Estimated by a model fitted to DFT

Im-3m Nb(110) on Pm-3m HoTl(100)
functional: estimated r2SCAN+rVV10
work of separation: 3.1 J/m²